Estimates for ideal, clean interfaces

Calculations on Nb5Si3(101) (I4/mcm) on a RuP2(001) (Pnnm) substrate with estimated r²SCAN+rVV10 (remark: this method failed a lab check: work of separation) yield an interfacial work of separation of 4.07 J m-2.

Calculations on P63/mcm Zr5Al3C(10-10) on Fm-3m MgS(100) with estimated r²SCAN+rVV10 (remark: this method failed a lab check: work of separation) yield an interfacial work of separation of 0.89 J m-2.

Calculations on ScSb(100) (Fm-3m) on a CdTe(100) (F-43m) substrate with estimated r²SCAN+rVV10 (remark: this method failed a lab check: work of separation) yield an interfacial work of separation of 0.43 J m-2.

With estimated r²SCAN+rVV10, we obtain for P-6m2 MoP(10-10) on Fm-3m Rh2P(110) an interfacial work of separation of 2.78 J m-2.